Calculated results with some random noise added

With approximate DFT-HSE06, we obtain for a nearest-neighbor Si_Hf–Cu_i pair in monoclinic HfO2 (space group P21/c) a (2+/1+) thermodynamic transition level above the valence band edge of 2.36 eV.
Calculations on a nearest-neighbor Ca_Y–Ge_Y pair in C-type Y2O3 with approximate DFT-HSE06 (remark: some electrons of Ca_Y–Ge_Y(-3) may be the host's own; some electrons of Ca_Y–Ge_Y(-4) may be the host's own) yield a (3−/4−) thermodynamic transition level above the valence band edge of 5.8 eV.
With approximate DFT-HSE06, we obtain for Mg on Zr's site next to Mg on Zr's site in monoclinic ZrO2 (space group P21/c) (remark: the host may rearrange around Mg_Zr–Mg_Zr(0); the host may rearrange around Mg_Zr–Mg_Zr(-1)) a (0/1−) thermodynamic transition level above the valence band edge of 1.7 eV.
Calculations on N on O's site next to N on O's site in rhombohedral LaAlO3 (space group R-3c) with approximate DFT-HSE06 yield a (0/2−) thermodynamic transition level above the valence band edge of 2.36 eV.
With approximate DFT-HSE06, we obtain for the P_N defect in wurtzite GaN a (1+/0) thermodynamic transition level above the valence band edge of -0.16 eV.
With approximate DFT-HSE06, we obtain for a nearest-neighbor C_N–Y_Al pair in wurtzite AlN a (0/1−) thermodynamic transition level above the valence band edge of 2.69 eV.
With approximate DFT-HSE06, we obtain for a nearest-neighbor Te_Sb–H_i pair in GaSb-I (remark: the host may rearrange around Te_Sb–H_i(0); at or just beyond a band edge in HSE06) a (2+/0) thermodynamic transition level above the valence band edge of 0.09 eV.
Calculations on a nearest-neighbor Zn_Al–Zn_Al pair in corundum (Al2O3) with approximate DFT-HSE06 yield a (1−/2−) thermodynamic transition level above the valence band edge of 1.51 eV.
With approximate DFT-HSE06, we obtain for a nearest-neighbor V_Zn–H_i pair in cubic ZnTe a (0/1−) thermodynamic transition level above the valence band edge of -0.31 eV.
Calculations on a nearest-neighbor B_C–B_C pair in 4H-SiC (space group P63mc) with approximate DFT-HSE06 yield a (1+/0) thermodynamic transition level above the valence band edge of -0.39 eV.
Calculations on Mg on B's site next to Mg on B's site in h-BN (space group P63/mmc) with approximate DFT-HSE06 (remark: Mg_B–Mg_B can rearrange into a lower defect) yield a (0/2−) thermodynamic transition level above the valence band edge of 3.19 eV.
Calculations on a nearest-neighbor Si_Ga–V_Ga pair in cubic GaP with approximate DFT-HSE06 (remark: Si_Ga–v_Ga can rearrange into a lower defect) yield a (1−/2−) thermodynamic transition level above the valence band edge of 0.73 eV.
With approximate DFT-HSE06, we obtain for Ta on Mo's site next to a vacancy of Mo in 2H-MoS2 (space group P63/mmc) a (1−/2−) thermodynamic transition level above the valence band edge of 0.92 eV.
Calculations on a nearest-neighbor Au_Si–Bi_Si pair in diamond cubic Si (space group Fd-3m) with approximate DFT-HSE06 yield a (0/1−) thermodynamic transition level above the valence band edge of 0.38 eV.
Calculations on a nearest-neighbor Ga_Ge–Ga_Ge pair in rutile GeO2 with approximate DFT-HSE06 yield a (0/1−) thermodynamic transition level above the valence band edge of 0.28 eV.
With approximate DFT-HSE06, we obtain for a nearest-neighbor Zr_Ga–V_O pair in beta-Ga2O3 (remark: Zr_Ga–v_O(+3) has rearranged away from the named sites) a (3+/1+) thermodynamic transition level above the valence band edge of 2.71 eV.